Estimates for ideal, clean interfaces

- C2/m TaTe2 (20-1)/Immm Ti3B4 (001) stack: ML-estimated r²SCAN+rVV10 work of separation 1.67 J/m²
- Fm-3m NaI (100)/Fm-3m NaBr (110) stack: ML-estimated r²SCAN+rVV10 work of separation 0.21 J/m²
- Pm-3m Pd3Sn (100)/P42/nmc HfO2 (001) stack: ML-estimated r²SCAN+rVV10 (remark: this method failed a lab check: work of separation) work of separation 1.24 J/m²
- P63/mmc NbSe2(0001) on C2/m Nb2Se(100): ML-estimated r²SCAN+rVV10 work of separation 1.35 J/m²